ML-r2SCAN meta-GGA gives a neutral Zr vacancy in Zr5Pd3 (P63/mcm) (Zr-rich) an E_form of 1.95 eV.

ML-r2SCAN meta-GGA predicts that a neutral V vacancy in Ba3V4O13 (C2/c) (V-rich) has an E_form of 11.34 eV.

ML-r2SCAN meta-GGA gives a neutral Zn vacancy defect in tetragonal Zn3CrTi4 (P4/mmm, tetragonal) (Zn-rich limit) an E_form of 1.96 eV.

ML-r2SCAN meta-GGA gives a neutral Cu vacancy defect in orthorhombic Cu2As2Po (P2221, orthorhombic) (Cu-rich limit) an E_form of 0.18 eV.